Surrogate-model predictions for real and hypothetical materials:

a-Si0.79Al0.12Zr0.09O1.09N0.56
functional: ML-r²SCAN+rVV10
remark: a learned potential made the glass
ρ: 2.93 g cm⁻³

a-Si0.66B0.25Y0.09O0.95N0.58
functional: ML-r²SCAN+rVV10
remark: a learned potential made the glass
ρ: 2.74 g cm⁻³

amorphous Si69Sc31 oxynitride with 47% N
functional: ML-r²SCAN+rVV10
remark: a learned potential made the glass
ρ: 3.07 g cm⁻³

a-SnO2-Al2O3-In2O3 (molar ratio 83:11.1:5.8)
functional: ML-r²SCAN+rVV10
remark: a learned potential made the glass
ρ: 6.17 g cm⁻³

Fe47Ta25Nb14W14 metallic glass
functional: ML-DFT-r2SCAN
remark: a learned potential made the glass
ρ: 12.50 g cm⁻³

a-ZrO2-WO3-Al2O3 (molar ratio 81.1:13.7:5.3)
functional: ML-r²SCAN+rVV10
remark: a learned potential made the glass
ρ: 5.56 g cm⁻³

a-Nb2O5-SiO2-B2O3-Al2O3 (molar ratio 32.5:41.3:19:7.1)
functional: ML-r²SCAN+rVV10
remark: a learned potential made the glass
ρ: 3.12 g cm⁻³

Co74Zr16Si10 metallic glass
functional: ML-DFT-r2SCAN
remark: a learned potential made the glass
ρ: 8.00 g cm⁻³

amorphous W84Zr11B5
functional: ML-DFT-r2SCAN
remark: a learned potential made the glass
ρ: 16.22 g cm⁻³

a-Te42Ge39As10Se9
functional: ML-r²SCAN+rVV10
remark: a learned potential made the glass
ρ: 5.24 g cm⁻³

a-SiO2-La2O3-B2O3 (molar ratio 65.8:26.8:7.4)
functional: ML-r²SCAN+rVV10
remark: a learned potential made the glass
ρ: 4.23 g cm⁻³

a-Sb20Se70Te10
functional: ML-r²SCAN+rVV10
remark: a learned potential made the glass
ρ: 4.96 g cm⁻³

a-GeO2-Nb2O5-ZnO-SnO2 (molar ratio 63.7:11.7:15.6:8.9)
functional: ML-r²SCAN+rVV10
remark: a learned potential made the glass
ρ: 4.41 g cm⁻³

amorphous Ni46Hf35Zr19 oxide
functional: ML-r²SCAN+rVV10
remark: a learned potential made the glass
ρ: 7.45 g cm⁻³

a-ZnO-WO3-GeO2-In2O3 (molar ratio 51.8:22.8:21.8:3.6)
functional: ML-r²SCAN+rVV10
remark: a learned potential made the glass
ρ: 5.73 g cm⁻³

a-SnO2-HfO2 (molar ratio 66:34)
functional: ML-r²SCAN+rVV10
remark: a learned potential made the glass
ρ: 7.51 g cm⁻³